Surrogate-model predictions

Task: estimate the surrogate r2SCAN+rVV10 result for I4/mmm NbPd3(112) on C2/m TaTe2(20-1).
Answer: work of separation W_sep 1.5 J/m2

Task: estimate the surrogate r2SCAN+rVV10 result for Fm-3m Co2MnSn(100) on P-3m1 Pr2O2S(0001) (remark: this method failed a lab check: work of separation).
Answer: work of separation W_sep 1.9 J/m2

Task: estimate the surrogate r2SCAN+rVV10 result for MgCl2(0001) on top of CrI3(0001).
Answer: work of separation W_sep 0.2 J/m2

Task: estimate the surrogate r2SCAN+rVV10 result for Fd-3m CoAl2O4(100) on I-42d AgGaS2(101).
Answer: work of separation W_sep 1.5 J/m2

Task: estimate the surrogate r2SCAN+rVV10 result for ZrTe3(001) on top of Zr2Se(100).
Answer: work of separation W_sep 1.1 J/m2

Task: estimate the surrogate r2SCAN+rVV10 result for R-3m Bi3Se4(0001) on R-3m RbNdO2(0001) (remark: this method failed a lab check: work of separation).
Answer: work of separation W_sep 0.3 J/m2

Task: estimate the surrogate r2SCAN+rVV10 result for La(001) on TiO2(110) (rutile type) (remark: this method failed a lab check: a work of adhesion's change between two substrates).
Answer: work of separation W_sep 2.4 J/m2

Task: estimate the surrogate r2SCAN+rVV10 result for Ga2AsP(112) [zincblende (110)] on top of KH(110).
Answer: work of separation W_sep 1.3 J/m2

Q: What does surrogate r2SCAN+rVV10 give for Hf(0001) on rock salt-structured SrO(110) (remark: this method failed a lab check: a work of adhesion's change between two substrates)?
A: The work of separation W_sep is 2.3 J/m2.

Task: estimate the surrogate r2SCAN+rVV10 result for TaB2(0001) on top of Ti6Ge5(110).
Answer: work of separation W_sep 4.7 J/m2

Task: estimate the surrogate r2SCAN+rVV10 result for CoSn2(101) on top of TbZn(111).
Answer: work of separation W_sep 2.4 J/m2

Q: What does surrogate r2SCAN+rVV10 give for NbP(001) on top of GaP(110) (remark: this method failed a lab check: work of separation)?
A: The work of separation W_sep is 2.7 J/m2.

Q: What does surrogate r2SCAN+rVV10 give for IrGe(001) on top of BaPdS2(010) (remark: this method failed a lab check: work of separation)?
A: The work of separation W_sep is 1.4 J/m2.

Task: estimate the surrogate r2SCAN+rVV10 result for P4/mmm MnPt(110) on P-3m1 CaMg2Bi2(0001) (remark: this method failed a lab check: work of separation).
Answer: work of separation W_sep 1.8 J/m2

Task: estimate the surrogate r2SCAN+rVV10 result for Fd-3m LiGa(110) on Pm-3m CsPbBr3(100) (remark: this method failed a lab check: work of separation).
Answer: work of separation W_sep 0.8 J/m2

Q: What does surrogate r2SCAN+rVV10 give for Co2MnAl(110) on top of VN(100)?
A: The work of separation W_sep is 3 J/m2.

Task: estimate the surrogate r2SCAN+rVV10 result for La(001) on Ti-terminated Mn5Si3-structured Ti5Si3(0001) (remark: this method has passed no lab check, and failed one on pairs that react).
Answer: work of separation W_sep 2.5 J/m2

Q: What does surrogate r2SCAN+rVV10 give for YN(100) on top of SiC2N4(100)?
A: The work of separation W_sep is 1.1 J/m2.

Q: What does surrogate r2SCAN+rVV10 give for CoB(210) on top of TiAl3(001)?
A: The work of separation W_sep is 4.4 J/m2.

Q: What does surrogate r2SCAN+rVV10 give for Pm-3m MgAu(111) on P-3m1 Ti2O(0001)?
A: The work of separation W_sep is 3.2 J/m2.

Task: estimate the surrogate r2SCAN+rVV10 result for Fm-3m ZrN(100) on R-3m Th3N4(0001) (remark: this method failed a lab check: work of separation).
Answer: work of separation W_sep 1.9 J/m2

Q: What does surrogate r2SCAN+rVV10 give for Mo2N(101) on top of Hf(10-10)?
A: The work of separation W_sep is 4.8 J/m2.

Task: estimate the surrogate r2SCAN+rVV10 result for ScB2(11-20) on top of Na3AgO2(001) (remark: this method failed a lab check: work of separation).
Answer: work of separation W_sep 1.7 J/m2

Q: What does surrogate r2SCAN+rVV10 give for Pt3Ge(112) on top of CoSi2(110)?
A: The work of separation W_sep is 3.8 J/m2.

Task: estimate the surrogate r2SCAN+rVV10 result for V(110) on ilmenite-structured MgTiO3(0001) (remark: this method failed a lab check: a work of adhesion's change between two substrates).
Answer: work of separation W_sep 2.1 J/m2

Task: estimate the surrogate r2SCAN+rVV10 result for Ga(111) on top of Au(100).
Answer: work of separation W_sep 2.3 J/m2

Q: What does surrogate r2SCAN+rVV10 give for Sb(0001) on top of Nb4AlC3(0001)?
A: The work of separation W_sep is 1.9 J/m2.

Task: estimate the surrogate r2SCAN+rVV10 result for Hf(0001) on TiO2(101) (anatase type) (remark: this method failed a lab check: a work of adhesion's change between two substrates).
Answer: work of separation W_sep 2.7 J/m2

Q: What does surrogate r2SCAN+rVV10 give for TaSi2(0001) on top of CuAl(001)?
A: The work of separation W_sep is 3.2 J/m2.

Q: What does surrogate r2SCAN+rVV10 give for Be(10-10) on top of SrGeTeO6(11-22) (remark: this method failed a lab check: work of separation)?
A: The work of separation W_sep is 2.3 J/m2.

Q: What does surrogate r2SCAN+rVV10 give for AuSn(10-10) on top of Mo(100)?
A: The work of separation W_sep is 3.2 J/m2.

Q: What does surrogate r2SCAN+rVV10 give for RbCl(100) on top of ZnO(0001)A?
A: The work of separation W_sep is 0.6 J/m2.